Neural-network predictions for real and hypothetical materials:

When tetragonal ZnRhIO6 (space group P42nm) is calculated with ML-DFT-HSE06, the predicted band gap is 2.01 eV.
When trigonal YRhMoO6 (yttrium rhodium molybdenum oxide) (space group P-31c) is calculated with ML-DFT-HSE06, the predicted band gap is 2.25 eV.